# Properties predicted by machine learning for materials that may not exist

Q: What does ML-r²SCAN give for Sn$_{2}$SiO$_{6}$ (space group P2$_{1}$/c) (for T = 300 K)?
A: The isotopically pure lattice thermal conductivity is 15.8 W/m·K.

Task: estimate the ML-r²SCAN result for neutral V$_\text{Ga}$ in Y$_{3}$Ru$_{2}$Ga$_{4}$ (space group C2/m) (gallium-rich environment).
Answer: ΔE$_{f}$ 2.21 eV

Task: estimate the ML-r²SCAN result for a (103)-oriented surface of Ir$_{2}$Pd (space group I4/mmm).
Answer: surface energy γ 2.22 J m⁻²

Task: estimate the ML-r2SCAN+rVV10 result for CdThCl$_{6}$ (space group P6$_{3}$/mmc).
Answer: hole effective mass 2.45 m0

Q: What does ML-r²SCAN give for a (110)-oriented surface of Cs$_{2}$LiAlAs$_{2}$ (space group Cmce)?
A: The ionization energy is 2.14 eV.

Q: What does ML-r2SCAN+U give for Mg$_{3}$Pd$_{3}$(PSe$_{4}$)$_{4}$ (space group P1) (remark: without LO-TO splitting)?
A: The highest phonon wavenumber at q = 0 (without LO–TO splitting) is 484 cm^-1.

Task: estimate the ML model of a learned potential result for Al–Si–Ta–Y–O glass (20.4 at.% Al, 7.7 at.% Si, 5.1 at.% Ta, 3.3 at.% Y and 63.6 at.% O).
Answer: density ρ 3.83 g/cm³

Task: estimate the ML-r²SCAN result for B$_\text{Al}$ in AlP (space group P6$_{3}$mc) (remark: further charges may be stable).
Answer: (0/+) defect level above the top of the valence band 0.01 eV

Q: What does ML-r²SCAN give for Rb$_{2}$SrPb(CO$_{3}$)TeF$_{2}$ (space group P$\bar{6}$m2)?
A: The shear modulus μ is 15.5 GPa.

Task: estimate the ML-r2SCAN+rVV10 result for a (102)-oriented surface of Mg$_{4}$TeO$_{3}$ (space group I$\bar{4}$2m).
Answer: ionization energy 5.08 eV

Task: estimate the ML-HSE result for Zn$_{2}$Gd$_{2}$Si$_{4}$O$_{13}$ (space group C2/c).
Answer: predicted band gap E$_{g}$ 5.97 eV

Q: What does ML-r2SCAN+rVV10 with HSE06 band edges give for SrO(100) grown on TeO$_{3}$(01$\bar{1}$2)?
A: The VBO (SrO relative to TeO$_{3}$) is 2.25 eV.

Q: What does ML-r2SCAN+rVV10 give for YCN glass (atomic ratio Y:C:N = 62:10:28, density 2.894 g/cm³) (remark: a learned potential made the glass)?
A: The per-atom formation energy is -0.79 eV atom⁻¹.

Task: estimate the ML model of the study of a defect (r2SCAN, against HSE06's band edges) result for Zr$_\text{Sc}$ in Sc$_{2}$Se$_{5}$ (space group Pbcn) (remark: further charges may be stable).
Answer: defect formation energy at mid-gap under the most favorable growth conditions 0.61 eV

Q: What does ML-r2SCANh give for Na$_{2}$Zr$_{3}$V$_{6}$C$_{2}$O$_{22}$ (space group P2$_{1}$/c)?
A: The predicted band gap E$_{g}$ is 2.16 eV.

Task: estimate the ML-r²SCAN result for W$_{9}$Se$_{5}$S$_{3}$O$_{10}$ (space group Cmc2$_{1}$).
Answer: ΔE$_{f}$ -1.45 eV atom⁻¹